Surrogate-model predictions

We ran ML-predicted r²SCAN+rVV10 on Pm-3m CuAu3(110) on P63/mmc InGaO3(11-20) (remark: this method failed a lab check: work of separation) and found that its ideal work of separation is 1.39 J/m².

We ran ML-predicted r²SCAN+rVV10 on Pm-3m ScPt (111) on P63/mcm Zr5Al3C (0001) and found that its ideal work of separation is 4.08 J/m².